Estimated by a model fitted to DFT

Within ML-estimated r²SCAN+rVV10, CaSnF6 (11-20) covered by CaPtF6 (11-20) is found to have a work of separation of 1.22 J m⁻². Ce(111) on Nb2C(01−11) (anti-CdI2 structure) was studied in ML-estimated r²SCAN+rVV10 (remark: this method has passed no lab check, and failed one on pairs that react), where its work of separation equals 2.96 J m⁻². AlInAs2 (100) [zincblende (110)] covered by NdMg2 (111) was studied in ML-estimated r²SCAN+rVV10 (remark: this method failed a lab check: work of separation), where its work of separation equals 1.89 J m⁻². Within ML-estimated r²SCAN+rVV10, Nb5Se4 (110) covered by Zr2Ni (110) is found to have a work of separation of 2.34 J m⁻². Within ML-estimated r²SCAN+rVV10, CdP2 (100) covered by LaP (100) is found to have a work of separation of 0.74 J m⁻². Within ML-estimated r²SCAN+rVV10, F-43m GaN(100) on Fm-3m KCl(100) is found to have a work of separation of 1.07 J m⁻². Within ML-estimated r²SCAN+rVV10, a film of NiAl (110) on SiC (11−20) (4H type) (remark: this method failed its lab check) is found to have a work of separation of 2.38 J m⁻². ScB12 (111) covered by NdMg2 (111) was studied in ML-estimated r²SCAN+rVV10, where its work of separation equals 3.9 J m⁻². Within ML-estimated r²SCAN+rVV10, Fm-3m Ag(100) on F-43m ZnS(100) (remark: this method failed a lab check: work of separation) is found to have a work of separation of 0.93 J m⁻². Pa (110) covered by TaB (111) was studied in ML-estimated r²SCAN+rVV10, where its work of separation equals 4.34 J m⁻². Within ML-estimated r²SCAN+rVV10, P63/mmc NiSb(0001) on Pm-3m NbRh3(110) is found to have a work of separation of 4.17 J m⁻². Fd-3m LaNi2(110) on Fm-3m CoSi2(110) was studied in ML-estimated r²SCAN+rVV10, where its work of separation equals 3.59 J m⁻². Pnma SrRuO3(010) on Fm-3m Yb(100) was studied in ML-estimated r²SCAN+rVV10, where its work of separation equals 4.49 J m⁻². A15 W (100) covered by NbP (001) was studied in ML-estimated r²SCAN+rVV10, where its work of separation equals 4.85 J m⁻². SrSn (001) covered by NiAl (110) was studied in ML-estimated r²SCAN+rVV10, where its work of separation equals 1.42 J m⁻². Within ML-estimated r²SCAN+rVV10, Cu3Al (001) covered by Ti5Al2C3 (0001) is found to have a work of separation of 3.99 J m⁻². Im-3m Cr(110) on Pm-3m ErMg(110) was studied in ML-estimated r²SCAN+rVV10, where its work of separation equals 2.83 J m⁻². Within ML-estimated r²SCAN+rVV10, PbSe (100) covered by CsBr (110) is found to have a work of separation of 0.27 J m⁻². CaZnF4 (112) covered by CeO2 (111) was studied in ML-estimated r²SCAN+rVV10, where its work of separation equals 1.4 J m⁻². ZnGeP2 (100) covered by ScSe (100) was studied in ML-estimated r²SCAN+rVV10 (remark: this method failed a lab check: work of separation), where its work of separation equals 1.19 J m⁻². AuSn (10-10) covered by TbTe (100) was studied in ML-estimated r²SCAN+rVV10, where its work of separation equals 1.08 J m⁻². Within ML-estimated r²SCAN+rVV10, AuZn (100) covered by HoAs (100) is found to have a work of separation of 1.68 J m⁻². a film of Mo (110) on orthorhombic perovskite-type SrHfO3 (001) was studied in ML-estimated r²SCAN+rVV10 (remark: this method failed a lab check: a work of adhesion's change between two substrates), where its work of separation equals 1.94 J m⁻². CaMoO4 (112) covered by hexagonal CdSe (10-10) was studied in ML-estimated r²SCAN+rVV10, where its work of separation equals 0.61 J m⁻². Ho2O2Se (0001) covered by NbGe2 (0001) was studied in ML-estimated r²SCAN+rVV10 (remark: this method failed a lab check: work of separation), where its work of separation equals 1.27 J m⁻². Within ML-estimated r²SCAN+rVV10, ThSiO4 (100) covered by Sb (01-15) (remark: this method failed a lab check: work of separation) is found to have a work of separation of 0.38 J m⁻². HfH2 (112) covered by YbSi2 (11-20) was studied in ML-estimated r²SCAN+rVV10, where its work of separation equals 1.81 J m⁻². Ar (100) covered by rhombohedral Al2O3 (11-23) was studied in ML-estimated r²SCAN+rVV10, where its work of separation equals 0.18 J m⁻². Within ML-estimated r²SCAN+rVV10, Sn (100) covered by β-Co (110) is found to have a work of separation of 2.87 J m⁻². TiSi2 (021) (Cmcm) covered by MgPd (100) was studied in ML-estimated r²SCAN+rVV10, where its work of separation equals 3.32 J m⁻². BAs (110) covered by Ag2SO4 (011) was studied in ML-estimated r²SCAN+rVV10, where its work of separation equals 1.11 J m⁻². Within ML-estimated r²SCAN+rVV10, GdScO3 (001) covered by cubic GaN (110) is found to have a work of separation of 2.4 J m⁻².